Predictions of a model fitted to DFT for possibly hypothetical materials.

BaSeF6 (R-3m) was studied in ML-r2SCAN shifted to the HSE06 gap, where its 589 nm birefringence equals 0.023.
Within ML-r2SCAN shifted to the HSE06 gap, Gd<sub>2</sub>Te<sub>4</sub>SO<sub>14</sub> (No. 2) is found to have a 589 nm birefringence of 0.11.
Within ML-r2SCAN+U shifted to the HSE06 gap, BaCoNb<sub>2</sub>O<sub>8</sub> (No. 12) is found to have a 589 nm birefringence of 0.12.
Within ML-r2SCAN shifted to the HSE06 gap, AsRhH4 (P-1) is found to have a 589 nm birefringence of 0.7.
Within ML-r2SCAN+rVV10 shifted to the HSE06 gap, C<sub>6</sub>H<sub>5</sub>NO<sub>4</sub>Mo (No. 14) is found to have a 589 nm birefringence of 0.3.
TcCo<sub>2</sub>I<sub>8</sub> (No. 12) was studied in ML-r2SCAN+rVV10 shifted to the HSE06 gap, where its 589 nm birefringence equals 0.8.
NpSrK<sub>2</sub>S<sub>4</sub> (No. 10) was studied in ML-r2SCAN+rVV10 shifted to the HSE06 gap, where its 589 nm birefringence equals 0.23.
Within ML-r2SCAN shifted to the HSE06 gap, Zn<sub>5</sub>Li<sub>12</sub>Ba<sub>3</sub>O<sub>14</sub> (No. 146) is found to have a 589 nm birefringence of 0.013.
AgYBaTe<sub>3</sub> (No. 12) was studied in ML-r2SCAN+rVV10 shifted to the HSE06 gap, where its 589 nm birefringence equals 0.15.
CaSbCl<sub>6</sub> (No. 2) was studied in ML-r2SCAN+rVV10 shifted to the HSE06 gap, where its 589 nm birefringence equals 0.25.
Bi<sub>2</sub>SrCs<sub>7</sub>B<sub>15</sub>O<sub>30</sub> (No. 155) was studied in ML-r2SCAN shifted to the HSE06 gap + spin-orbit coupling, where its 589 nm birefringence equals 0.013.
Within ML-r2SCAN+U shifted to the HSE06 gap, MoNaCs<sub>2</sub>F<sub>6</sub> (No. 12) is found to have a 589 nm birefringence of 0.004.
Within ML-r2SCAN+rVV10 shifted to the HSE06 gap, Tl<sub>2</sub>RbI<sub>3</sub> (No. 71) is found to have a 589 nm birefringence of 0.05.
Within ML-r2SCAN shifted to the HSE06 gap, MoPbTeO<sub>6</sub> (No. 163) is found to have a 589 nm birefringence of 0.4.
ordered Zr<sub>0.5</sub>Ti<sub>0.5</sub>S<sub>2</sub> (No. 12) was studied in ML-r2SCAN+rVV10 shifted to the HSE06 gap, where its 589 nm birefringence equals 1.0.
Within ML-r2SCAN+U shifted to the HSE06 gap, CrZnNaF<sub>6</sub> (No. 2) is found to have a 589 nm birefringence of 0.03.
Within ML-r2SCAN+rVV10 shifted to the HSE06 gap, PaAg<sub>3</sub>Cl<sub>8</sub> (No. 21) is found to have a 589 nm birefringence of 0.23.
V<sub>16</sub>Zn<sub>15</sub>SrO<sub>48</sub> (No. 1) was studied in ML-r2SCAN+U shifted to the HSE06 gap, where its 589 nm birefringence equals 0.5.
PaU<sub>2</sub>BaCsO<sub>8</sub> (No. 12) was studied in ML-r2SCAN+U shifted to the HSE06 gap, where its 589 nm birefringence equals 0.21.
Within ML-r2SCAN shifted to the HSE06 gap, Cu<sub>3</sub>Ta<sub>7</sub>Y<sub>2</sub>La<sub>6</sub>O<sub>32</sub> (No. 36) is found to have a 589 nm birefringence of 0.13.
B<sub>38</sub>H<sub>34</sub>N<sub>6</sub> (No. 2) was studied in ML-r2SCAN+rVV10 shifted to the HSE06 gap, where its 589 nm birefringence equals 0.12.
Sn<sub>2</sub>Zn<sub>2</sub>NaK<sub>3</sub> (No. 2) was studied in ML-r2SCAN shifted to the HSE06 gap, where its 589 nm birefringence equals 1.7.
YLiP<sub>4</sub>O<sub>12</sub> (No. 15) was studied in ML-r2SCAN shifted to the HSE06 gap, where its 589 nm birefringence equals 0.03.
Within ML-r2SCAN+rVV10 shifted to the HSE06 gap, NpLiBr<sub>6</sub> (No. 162) is found to have a 589 nm birefringence of 0.17.